Please note that all values here are machine-learned estimates of the indicated method's results, not actual calculations or measurements. Some random noise has been added.

In estimated r2SCAN meta-GGA, the segregation energy (final minus initial energy as the dopant leaves the semiconductor interior for the best interface site) associated with one vanadium atom in an interstitial position placed at the a-Zn0.7Zr0.3O1.3-on-Si (100) interface (remark: an idealized interface; a learned potential made the glass) is 0.03 eV.
Within estimated HSE06 hybrid DFT, the pairing energy (neutral defects, > 0 is attractive) for the complex formed by Pt replacing Si and a vanadium interstitial defect in 3C-SiC (F-43m) comes to about 3.6 eV.
The estimated r2SCAN meta-GGA value of the energy of segregation (dopant at the optimal interface site minus dopant in the semiconductor) for an extra Fe atom between lattice sites at the boundary between SiGe (110) and a film of NbGe2 (remark: an idealized interface) is -2.6 eV.
At the estimated r2SCAN meta-GGA level, the work of separation (relaxed separated slabs minus the joined interface, per unit area, with the impurity on its preferred side) for the Bi (0001)/TiSi (210) boundary decorated with 6.2 atoms/nm² of O (remark: not checked against measurements) is 0.4 J m-2.
The interface segregation energy (lowest-energy interface site minus semiconductor bulk site) obtained with estimated r2SCAN meta-GGA for one Ag atom in an interstitial position at the plane of contact between TiOs and Si (111) (remark: an idealized interface) is -2.2 eV.
Estimated HSE06 hybrid DFT | P on Be's site next to interstitial H in wurtzite BeO (P63mc) | binding energy (positive if they attract) (between neutral defects) | about 1.91 eV
Estimated r2SCAN meta-GGA | As on the Ge sublattice where TaN meets Ge (111) (remark: an idealized interface) | dopant segregation energy | -1.2 eV
This section concerns a complex of Ta in an interstitial position and Pt on the Si site in zinc-blende Si0.5Ge0.5 (ordered arrangement of the alloy atoms), whose binding energy (positive if they attract) (between neutral defects) in estimated HSE06 hybrid DFT is 1.95 eV.
Estimated HSE06 hybrid DFT predicts the binding energy (positive if they attract) (between neutral defects) for a Zn–Ca defect pair (ZnGe–CaGe) in germanium (Ge) to be 1.68 eV.
For Ti on Ge (100) with the Be_Ge substitutional defect at the interface (remark: an idealized interface), estimated r2SCAN meta-GGA gives the segregation energy per atom (most stable interface position minus a position inside the semiconductor) as -1.7 eV.
Within estimated r2SCAN meta-GGA, the interfacial work of separation (both surfaces relaxed, impurity retained by the one that binds it more strongly) for an overlayer of Ni (001) on Y2SiO5 (-111) with Cr impurities at 4.0e14 cm⁻² at the buried interface (remark: not checked against measurements) comes to 1.0 J m-2.
We consider the complex formed when the Ti_i defect joins a vacant site bordered by two As in substitutional positions in germanium (Ge), for which the estimated HSE06 hybrid DFT trapping energy (energy released when the neutral cluster binds one more neutral interstitial) is 2.9 eV.
The estimated HSE06 hybrid DFT binding energy (positive = bound) for neutral defects for Hf on Ga's site next to P on As's site in zinc-blende GaAs (F-43m) is 0.38 eV.
